amorphous Sb93Ta7 oxynitride with 38% N / ML-r²SCAN (remark: a learned potential made the glass) / energy of formation (E_form): -1.17 eV atom⁻¹